Estimates, from a fitted model

# ML-estimated thermionic work function [electron-volts]; ML-estimated volume per atom [Å³]
YbAl$_4$ 3.8 20.1
MnPdO$_4$ 7.3 10.22
Si$_{0.15}$Au$_{0.85}$ 5.0 16.56
Ga$_3$Te$_4$ 4.4 30.9
Sr$_{0.74}$La$_{0.26}$B$_6$ 2.6 10.43
LaMg$_6$ 3.5 25.7
SnPdSe$_2$ 5.1 23.1
ScO$_2$SeS$_2$Cl$_5$ 5.3 24.9